amorphous Al67Ba24Si9 oxynitride with 12% N | ML-r²SCAN (remark: a learned potential made the glass) | static relative permittivity: 10.0
amorphous In50Ga20Sn16Ti14 oxide | ML-r²SCAN (remark: a learned potential made the glass) | static relative permittivity: 16.3
amorphous (B<sub>2</sub>O<sub>3</sub>)<sub>0.519</sub>(Bi<sub>2</sub>O<sub>3</sub>)<sub>0.404</sub>(GeO<sub>2</sub>)<sub>0.077</sub> | ML-r²SCAN (remark: a learned potential made the glass) | static relative permittivity: 14.3
amorphous Ti<sub>34</sub>Si<sub>21</sub>N<sub>29</sub>H<sub>16</sub> (at.%, mass density 1.845 g cm⁻³) | ML-r²SCAN (remark: a learned potential made the glass) | static relative permittivity: 15.3
amorphous (Al<sub>2</sub>O<sub>3</sub>)<sub>0.389</sub>(HfO<sub>2</sub>)<sub>0.486</sub>(ZrO<sub>2</sub>)<sub>0.125</sub> | ML-r²SCAN (remark: a learned potential made the glass) | static relative permittivity: 13.7
amorphous Sn<sub>30</sub>Si<sub>21</sub>As<sub>5</sub>Te<sub>44</sub> (at.%) | ML-r²SCAN (remark: a learned potential made the glass) | static relative permittivity: 27.2
amorphous (GeO<sub>2</sub>)<sub>0.75</sub>(ZrO<sub>2</sub>)<sub>0.25</sub> | ML-r²SCAN (remark: a learned potential made the glass) | static relative permittivity: 8.9
amorphous W<sub>10</sub>Sc<sub>7</sub>As<sub>39</sub>Se<sub>44</sub> (at.%) | ML-r²SCAN (remark: a learned potential made the glass) | static relative permittivity: 13.4
amorphous (ZnO)<sub>0.684</sub>(SnO<sub>2</sub>)<sub>0.28</sub>(Ga<sub>2</sub>O<sub>3</sub>)<sub>0.036</sub> | ML-r²SCAN (remark: a learned potential made the glass) | static relative permittivity: 13.9
amorphous (B<sub>2</sub>O<sub>3</sub>)<sub>0.448</sub>(Ga<sub>2</sub>O<sub>3</sub>)<sub>0.224</sub>(GeO<sub>2</sub>)<sub>0.276</sub>(P<sub>2</sub>O<sub>5</sub>)<sub>0.052</sub> | ML-r²SCAN (remark: a learned potential made the glass) | static relative permittivity: 5.47
amorphous W35Zr30C24Sr11 oxide | ML-r²SCAN (remark: a learned potential made the glass) | static relative permittivity: 11.1
amorphous (Y<sub>2</sub>O<sub>3</sub>)<sub>0.402</sub>(Al<sub>2</sub>O<sub>3</sub>)<sub>0.238</sub>(SiO<sub>2</sub>)<sub>0.361</sub> | ML-r²SCAN (remark: a learned potential made the glass) | static relative permittivity: 12.2
amorphous (Al<sub>2</sub>O<sub>3</sub>)<sub>0.496</sub>(BaO)<sub>0.374</sub>(La<sub>2</sub>O<sub>3</sub>)<sub>0.089</sub>(Ga<sub>2</sub>O<sub>3</sub>)<sub>0.041</sub> | ML-r²SCAN (remark: a learned potential made the glass) | static relative permittivity: 11.6
amorphous (Y<sub>2</sub>O<sub>3</sub>)<sub>0.419</sub>(HfO<sub>2</sub>)<sub>0.529</sub>(B<sub>2</sub>O<sub>3</sub>)<sub>0.051</sub> | ML-r²SCAN (remark: a learned potential made the glass) | static relative permittivity: 18.3
amorphous (SnO<sub>2</sub>)<sub>0.901</sub>(Al<sub>2</sub>O<sub>3</sub>)<sub>0.047</sub>(TeO<sub>2</sub>)<sub>0.052</sub> | ML-r²SCAN (remark: a learned potential made the glass) | static relative permittivity: 14.4
amorphous Ca<sub>3</sub>Sb<sub>19</sub>Se<sub>78</sub> (at.%) | ML-r²SCAN (remark: a learned potential made the glass) | static relative permittivity: 16.8
amorphous Si<sub>0.63</sub>Al<sub>0.25</sub>Ca<sub>0.12</sub>O<sub>0.39</sub>N<sub>0.91</sub> | ML-r²SCAN (remark: a learned potential made the glass) | static relative permittivity: 9.3
amorphous B41Mo29H30 at 2.021 g/cm³ | ML-r²SCAN (remark: a learned potential made the glass) | static relative permittivity: 14.1
amorphous B38Si30Ir26P6 oxide | ML-r²SCAN (remark: a learned potential made the glass) | static relative permittivity: 5.49
amorphous Ta57Co43 oxide | ML-r²SCAN (remark: a learned potential made the glass) | static relative permittivity: 16.9
amorphous As26Ge25Se49 | ML-r²SCAN (remark: a learned potential made the glass) | static relative permittivity: 11.6
amorphous Zn85Ga8Cu4W3 oxide | ML-r²SCAN (remark: a learned potential made the glass) | static relative permittivity: 12.9
amorphous (P<sub>2</sub>O<sub>5</sub>)<sub>0.361</sub>(SnO<sub>2</sub>)<sub>0.49</sub>(GeO<sub>2</sub>)<sub>0.15</sub> | ML-r²SCAN (remark: a learned potential made the glass) | static relative permittivity: 7.6
amorphous Hf47Ca32Zr21 oxide | ML-r²SCAN (remark: a learned potential made the glass) | static relative permittivity: 17.9